Surrogate-model predictions

polar orthorhombic hafnium dioxide [Pca2_1], Co interstitial complexed with the Cr interstitial by ML-predicted HSE06 (remark: shallow levels aren't counted) -> (3+/2+) level relative to the valence band maximum 2.86 eV
4H-carborundum, Nb dopant on a C site complexed with the Cu interstitial by ML-predicted HSE06 (remark: shallow levels aren't counted) -> (2+/1+) level relative to the valence band maximum 1.91 eV
Cu2O [Pn-3m], Cl on O's site next to Sn on Cu's site by ML-estimated HSE06 (remark: shallow levels aren't counted) -> (2+/0) level relative to the valence band maximum 0.39 eV
bixbyite indium sesquioxide, N dopant on an O site complexed with a Re dopant on an In site by ML-predicted HSE06 (remark: shallow levels aren't counted) -> (2+/1+) level relative to the valence band maximum 2.27 eV
baddeleyite (zirconium oxide), Lu dopant on a Zr site complexed with a Mo dopant on a Zr site by ML-predicted HSE06 (remark: shallow levels aren't counted) -> (0/1−) level relative to the valence band maximum 3.47 eV
gallium(III) nitride, Cl dopant on a N site complexed with an In dopant on a Ga site by ML-estimated HSE06 (remark: shallow levels aren't counted) -> (2+/0) level relative to the valence band maximum 2.89 eV
β-gallia [C2/m], Zr dopant on a Ga site complexed with the N interstitial by ML-estimated HSE06 (remark: shallow levels aren't counted) -> (2+/1+) level relative to the valence band maximum 1.82 eV
rutile germanium oxide [P4_2/mnm], C dopant on a Ge site complexed with the Li interstitial by ML-estimated HSE06 (remark: shallow levels aren't counted) -> (1+/1−) level relative to the valence band maximum 3.7 eV
zinc-blende Si0.5Ge0.5, P dopant on a Si site complexed with a Zn dopant on a Si site, alloy in an ordered configuration by ML-HSE06 (remark: shallow levels aren't counted) -> (0/1−) level relative to the valence band maximum 0.12 eV
corundum (aluminium oxide), Ti dopant on an Al site complexed with the C interstitial by estimated HSE06 (remark: shallow levels aren't counted) -> (3+/2+) level relative to the valence band maximum 1.95 eV
rutile stannic oxide, Sc dopant on a Sn site complexed with the H interstitial by ML-predicted HSE06 (remark: shallow levels aren't counted) -> (1+/0) level relative to the valence band maximum 0.45 eV
boron nitride [F-43m], Hf dopant on a B site complexed with the H interstitial by ML-estimated HSE06 (remark: shallow levels aren't counted) -> (2+/0) level relative to the valence band maximum 2.8 eV
beta-Si3N4 [P63/m], As on N's site next to interstitial O by ML-estimated HSE06 (remark: shallow levels aren't counted) -> (2+/1+) level relative to the valence band maximum 0.81 eV
alpha-quartz silicon dioxide [P3_221], Sn dopant on a Si site complexed with the Cr interstitial by ML-predicted HSE06 (remark: shallow levels aren't counted) -> (2+/1+) level relative to the valence band maximum 2.22 eV
CuAu-I ordered InGaAs2 [P-4m2], As on In's site next to Nb on In's site, an ordered alloy by surrogate HSE06 (remark: shallow levels aren't counted) -> (1+/0) level relative to the valence band maximum 0.52 eV
α-stannous oxide, Si dopant on a Sn site complexed with the Cr interstitial by surrogate HSE06 (remark: shallow levels aren't counted) -> (3+/2+) level relative to the valence band maximum 0.15 eV
elemental silicon, substitutional In impurity complexed with the N interstitial by ML-predicted HSE06 (remark: shallow levels aren't counted) -> (0/1−) level relative to the valence band maximum 1.12 eV
InGaZnO4 [P2/m], Na on Ga's site next to Sn on Ga's site, an ordered alloy by ML-estimated HSE06 (remark: shallow levels aren't counted) -> (0/1−) level relative to the valence band maximum 0.69 eV
cubic scandium(III) oxide, P dopant on an O site complexed with the Li interstitial by surrogate HSE06 (remark: shallow levels aren't counted) -> (0/2−) level relative to the valence band maximum 5.64 eV
MgO [Fm-3m], vacancy of Mg next to interstitial Mn by ML-HSE06 (remark: shallow levels aren't counted) -> (2+/1+) level relative to the valence band maximum 0.87 eV
zinc-blende GaP [F-43m], vacancy of Ga next to a vacancy of Ga by surrogate HSE06 (remark: shallow levels aren't counted) -> (1−/2−) level relative to the valence band maximum 0.88 eV